Machine-learning estimates, not calculations

Compound; Symmetry; Case; Functional; Remark; Result
sinoite (Si2N2O); -; complex of Be on the Si site and substitutional Ti on the Si sublattice; ML-HSE06; -; stabilization energy of the pair in Be_Si(0) + Ti_Si(0) → Be_Si–Ti_Si(0) 0.6 eV
α-quartz SiO2; P3221; B_Si-Li_Si complex; ML-estimated HSE06; -; binding energy (positive if they attract) (between neutral defects) 2.37 eV
SnO2; P42/mnm; Zr interstitial with charge +2, rutile; ML-predicted r2SCAN; -; rate-limiting migration barrier 1.51 eV
zinc-blende SiGe; -; N on Ge's site next to interstitial H, an ordered alloy; ML-HSE06; -; complex binding energy for total charge 0 2.08 eV
anatase TiO2; -; first-neighbour pair formed by Br on the O sublattice and Be occupying one Ti site; ML-predicted HSE06; -; Fermi-level-dependent binding energy at the host's own trapped hole's level 1.73 eV
HfSiO4; I41/amd; nearest-neighbor pair of nitrogen substituting for oxygen and chlorine at an oxygen site; surrogate HSE06; shallow levels aren't counted; ε(+5/+3) above the valence band maximum 0.56 eV
monoclinic HfO2; -; complex of Fe at a Hf site and the Hf vacancy; estimated HSE06; shallow levels aren't counted; ε(-3/-4) referenced to the valence band edge 2.4 eV
bulk 2H-MoS2; -; one Nb atom in place of a host Mo atom with one C atom in an interstitial position as its nearest neighbour; surrogate HSE06; -; binding energy (positive if they attract) (between neutral defects) 1.59 eV
monoclinic ZrO2; -; K_Zr substitution paired with an extra, interstitial Mn atom; surrogate HSE06; shallow levels aren't counted; location of ε(-3/-4) above the valence band edge 5.16 eV
diamond cubic Si; Fd-3m; complex of interstitial Cr and an extra F atom between lattice sites at nearest-neighbour separation; surrogate HSE06; shallow levels aren't counted; +2/0 thermodynamic level (from VBM) 0.24 eV
α-SnO; P4/nmm; one Fe atom in an interstitial position paired with the Br_O substitutional defect at nearest-neighbour distance; estimated HSE06; -; binding energy (positive if they attract) (between neutral defects) 0.05 eV
wurtzite BeO; -; N on O's site next to interstitial N; ML-predicted HSE06; shallow levels aren't counted; position of the -2/-4 level above the VBM 7.89 eV
zinc-blende GaAs; -; Ge replacing a Ga atom paired with substitutional N on the As sublattice; ML-estimated HSE06; -; binding energy (Fermi level at the valence band's top) -0.2 eV
3C-SiC; -; +1 state of N_Si with a neighbouring V_Si; surrogate r2SCAN; -; migration barrier 6.72 eV
wurtzite GaN; -; Ni-on-Ga substitution paired with one Ta atom in place of a host Ga atom at nearest-neighbour distance; ML-HSE06; -; stabilization energy of the pair in Ni_Ga(-1) + Ta_Ga(+1) → Ni_Ga–Ta_Ga(0) 0.63 eV
bixbyite Y2O3; -; complex of substitutional selenium on the oxygen sublattice and zinc substituting for yttrium; ML-HSE06; -; association energy for Se_O(0) + Zn_Y(-1) → Se_O–Zn_Y(-1) 1.25 eV
bixbyite In2O3; Ia-3; substitutional Nb on the In site immediately neighbouring the H interstitial; estimated HSE06; -; complex binding energy for total charge +1 -0.47 eV
zinc-blende GaP; -; H interstitial directly beside a single F interstitial; estimated HSE06; shallow levels aren't counted; transition level above valence band (0/-2) 1.99 eV
zircon, ZrSiO4; -; F on O's site next to Mg on Si's site; ML-HSE06; -; charge-conserving binding energy for F_O(+1) + Mg_Si(-2) → F_O–Mg_Si(-1) 1.71 eV
h-BN; -; nearest-neighbour pair of Sn on the B sublattice and substitutional N on the B site; ML-HSE06; shallow levels aren't counted; energy of the +1/0 transition above the valence band top 3.2 eV
monoclinic Ga2O3; -; B on Ga's site next to S on O's site; estimated HSE06; shallow levels aren't counted; +4/+2 thermodynamic level below the CBM 2.75 eV
zinc-blende ZnS; -; cadmium at a zinc site beside calcium at a zinc site; ML-predicted HSE06; -; charge-conserving binding energy for Ca_Zn(0) + Cd_Zn(+1) → Ca_Zn–Cd_Zn(+1) 0.07 eV
zinc-blende CdTe; F-43m; nearest-neighbour pair of Ta occupying one Cd site and Mg on the Cd sublattice; surrogate HSE06; -; binding energy (attraction positive) for Mg_Cd(0) + Ta_Cd(+1) → Mg_Cd–Ta_Cd(+1) 0.05 eV
alpha-Al2O3; -; Y-on-Al substitution paired with the F interstitial at nearest-neighbour distance; ML-estimated HSE06; -; binding energy with pair and constituents neutral 0.72 eV
crystalline InGaZnO4, with Ga and Zn ordered in rows; -; La substituting for In next to Sr on the In site; ML-predicted HSE06; -; binding energy (positive if they attract) (La_In(0) + Sr_In(+1) → La_In–Sr_In(+1)) 0.21 eV
ZnO; -; Ru interstitial [+2], wurtzite; ML-r2SCAN; -; activation energy for migration 1.56 eV
rhombohedral LaAlO3; -; complex of titanium replacing a lanthanum atom and a Zn_La substitution; ML-predicted HSE06; -; neutral-state association energy 3.05 eV
2H-WSe2; -; 1NN complex of the Nb-on-W substitution with Nb occupying one W site; surrogate HSE06; shallow levels aren't counted; ε(-1/-2) − E_V 0.39 eV
germanium; -; interstitial H next to interstitial Ni; ML-HSE06; -; binding energy (positive if they attract) (between neutral defects) 0.47 eV
Cu2O; Pn-3m; phosphorus substituting for oxygen next to a V_O vacancy; ML-HSE06; shallow levels aren't counted; 0/-1 level, VBM-referenced 0.73 eV
GeO2; -; interstitially diffusing As, q = +1, α-quartz; ML-predicted r2SCAN; -; migration energy 0.87 eV
zinc-blende AlAs; -; extra O atom between lattice sites and substitutional Ag on the Al site on neighbouring sites; ML-predicted HSE06; -; binding energy at E_F = mid-gap 0.2 eV